Estimates, from a fitted model

For each compound: ML-estimated band gap [eV]; ML-estimated enthalpy of formation ΔH_f [eV atom⁻¹]; ML-estimated Debye temperature [kelvin]; ML-estimated thermal conductivity κ [W/(cm K)]; ML-estimated static dielectric constant
AgIn3S5, 1.76 -0.65 225 0.0172 14
Sc2Mo3O12, 3.94 -2.56 320 0.0364 8
PZn2YO6, 5.15 -2.73 464 0.0260 11
Zn0.9Cd0.1S, 3.39 -1.02 325 0.066 8
K3Ca2Y3S2O14, 6.09 -2.92 437 0.0177 11
SrCuSbSe3, 1.43 -0.90 208 0.0069 22
Tl6Cd2Se3Br22, 2.44 -0.63 119 0.00356 12
WS0.7Se1.3, 1.77 -0.73 241 0.311 12